A fitted model's guesses for real and hypothetical materials (not first-principles results)

With ML-DFT-r2SCAN, we obtain for Al3Fe21GaO39Sc (P1) a vibrational free energy at 1000 K of -185 meV per atom. With ML-DFT-r2SCAN, we obtain for Ag6BiF12 (R-3) a vibrational free energy at 1000 K of -426 meV per atom. With ML-DFT-r2SCAN, we obtain for Ga2MgO6Si (Aem2) a vibrational free energy at 1000 K of -164 meV per atom. With ML-DFT-r2SCAN, we obtain for Dy4Hf3O12 (P-1) a vibrational free energy at 1000 K of -238 meV per atom. Calculations on In(TeO4)(OH) (P-1) with ML-DFT-r2SCAN yield a vibrational free energy at 1000 K of -172 meV per atom. Calculations on Ba4Zr2Te5Se4S (I4/mmm) with ML-r²SCAN+rVV10 yield a vibrational free energy at 1000 K of -510 meV per atom. With ML-r²SCAN+rVV10, we obtain for Tl2S3 (Cmc21) a vibrational free energy at 1000 K of -520 meV per atom. With ML-r²SCAN+U, we obtain for AlO6SbSn (P4_2nm) a vibrational free energy at 1000 K of -155 meV per atom. Calculations on CuSe2 (Immm) with ML-DFT-r2SCAN yield a vibrational free energy at 1000 K of -460 meV per atom. With ML-DFT-r2SCAN, we obtain for B2BaPbS3Se3 (P-1) a vibrational free energy at 1000 K of -387 meV per atom. With ML-DFT-r2SCAN, we obtain for H3HoO3 (P6_3/m) a vibrational free energy at 1000 K of -60 meV per atom. Calculations on Ca8GaN4 (F-43m) with ML-DFT-r2SCAN yield a vibrational free energy at 1000 K of -316 meV per atom. Calculations on NbI4 (C2/m) with ML-r²SCAN+rVV10 yield a vibrational free energy at 1000 K of -540 meV per atom. With ML-DFT-r2SCAN, we obtain for ZnSiAsP (R3m) a vibrational free energy at 1000 K of -315 meV per atom. With ML-DFT-r2SCAN, we obtain for Cu5W3 (Cmmm) a vibrational free energy at 1000 K of -391 meV per atom. Calculations on GeIrO6Sr (P-31c) with ML-DFT-r2SCAN yield a vibrational free energy at 1000 K of -211 meV per atom. Calculations on layered perovskite Nb2O7Sr2 (Cmc2_1) with ML-DFT-r2SCAN yield a vibrational free energy at 1000 K of -245 meV per atom. With ML-r²SCAN+rVV10, we obtain for CrTeSe4 (P2/m) a vibrational free energy at 1000 K of -427 meV per atom. Calculations on C2Ge4Na2PtRb2 (C2/c) with ML-DFT-r2SCAN yield a vibrational free energy at 1000 K of -409 meV per atom. With ML-r²SCAN+rVV10, we obtain for Ba2ZrTe2O2 (I4/mmm) a vibrational free energy at 1000 K of -420 meV per atom. Calculations on InO2P (P4/m) with ML-DFT-r2SCAN yield a vibrational free energy at 1000 K of -268 meV per atom. With ML-DFT-r2SCAN, we obtain for PdSSn (Pca2_1) a vibrational free energy at 1000 K of -371 meV per atom. With ML-DFT-r2SCAN, we obtain for GaGeRu2 (P4/mmm) a vibrational free energy at 1000 K of -379 meV per atom. Calculations on CsO8S2Sb (P-3) with ML-r²SCAN+U yield a vibrational free energy at 1000 K of -234 meV per atom.